Surrogate-model predictions

SiC, +3 state of mobile interstitial N, 4H; surrogate r2SCAN; kinetic barrier to long-range diffusion 1.6 eV
diamond (C), Be_C-Te_C pair; ML-HSE06 (remark: shallow levels aren't counted); transition level above valence band (0/-1) 4.44 eV
Si [Fd-3m], interstitial Ni diffusion, diamond-cubic, charge +2; ML-predicted HSE06; migration barrier 0.65 eV
InGaZnO4 [P2/m], Ag-on-Zn substitution next to a single P atom replacing O, an ordered alloy; surrogate HSE06; energy gain upon Ag_Zn(-1) + P_O(+5) → Ag_Zn–P_O(+4) 2.58 eV
bulk hexagonal BN, first-neighbour pair formed by Si on the B sublattice and N at a site normally held by B; ML-HSE06; binding energy (Fermi level at the conduction band's bottom) 1.02 eV
α-Al2O3, Sn substituting for Al beside substitutional La on the Al sublattice; ML-predicted HSE06; binding energy (positive if they attract) (La_Al(0) + Sn_Al(+1) → La_Al–Sn_Al(+1)) 0.23 eV
low quartz (SiO2), Sb on Si's site next to a vacancy of Si; ML-estimated HSE06 (remark: shallow levels aren't counted); ε(0/-1) referenced to the valence band edge 3.59 eV
HfSiO4 [I41/amd], complex of B in place of one Si atom and Ta at a Hf site; estimated HSE06 (remark: shallow levels aren't counted); transition level above valence band (-1/-2) 6.18 eV
zinc-blende InP, aluminum in place of one indium atom next to an extra, interstitial carbon atom; ML-predicted HSE06 (remark: shallow levels aren't counted); location of ε(0/-1) above the valence band edge 1.3 eV
wurtzite GaN, Ca on Ga's site next to Hf on Ga's site; ML-HSE06 (remark: shallow levels aren't counted); (+1/0) level measured from the valence band maximum 0.15 eV
wurtzite AlN, complex of the K-on-Al substitution and the Fe interstitial at nearest-neighbour separation; estimated HSE06; reaction energy gain for K_Al(0) + Fe_i(+2) → K_Al–Fe_i(+2) 1.89 eV
HfO2 [Pca21], Lu occupying one Hf site as a nearest neighbour of a single Lu atom replacing Hf; ML-predicted HSE06; energy released by the reaction Lu_Hf(0) + Lu_Hf(+1) → Lu_Hf–Lu_Hf(+1) 0.75 eV
bixbyite Y2O3, C on O's site next to interstitial H; ML-HSE06; charge-neutral pair binding energy 3.69 eV
zinc-blende GaP [F-43m], complex of Al substituting for Ga and a single S atom replacing P at nearest-neighbour separation; ML-predicted HSE06; complex binding energy, Al_Ga(0) + S_P(+1) → Al_Ga–S_P(+1) 0.07 eV
β-Si3N4 [P63/m], Fe interstitial with a vacancy on the N sublattice as its nearest neighbour; surrogate HSE06; fixed-charge binding energy for v_N(-3) + Fe_i(0) → v_N–Fe_i(-3) 2.82 eV
β-Ga2O3, Mo_Ga substitution beside a Fe atom occupying a Ga site; ML-HSE06; association energy for Fe_Ga(0) + Mo_Ga(+3) → Fe_Ga–Mo_Ga(+3) -0.03 eV
bixbyite In2O3, As on O's site next to Y on In's site; surrogate HSE06; binding energy (positive if they attract) (As_O(-1) + Y_In(0) → As_O–Y_In(-1)) -0.29 eV
argutite (GeO2), nearest-neighbour configuration of Mg substituting for Ge and substitutional Be on the Ge site; surrogate HSE06 (remark: shallow levels aren't counted); -1/-2 ionization level above the VBM 1.38 eV
wurtzite BeO, complex of B on the Be sublattice and a single Zn atom replacing Be at nearest-neighbour separation; estimated HSE06; binding energy with pair and constituents neutral 0.57 eV
ZrO2, B_Zr + V_Zr complex, q = -5, tetragonal; ML-estimated r2SCAN; migration barrier 2.29 eV
diamond-cubic Ge [Fd-3m], Si on the Ge site next to Zn replacing a Ge atom; estimated HSE06; binding energy for E_F pinned at the valence band's top -0.05 eV
wurtzite ZnO, one Te atom in place of a host O atom with Zn at an interstitial site as its nearest neighbour; ML-predicted HSE06; binding energy (positive if they attract) (Te_O(0) + Zn_i(+2) → Te_O–Zn_i(+2)) 0.39 eV
Sc2O3 [Ia-3], interstitially diffusing Sb, q = +1, bixbyite; surrogate r2SCAN; migration barrier 1.31 eV
sinoite (Si2N2O), Hf substituting for Si next to the Ti_Si substitutional defect; ML-predicted HSE06 (remark: shallow levels aren't counted); transition level above valence band (0/-1) 4.31 eV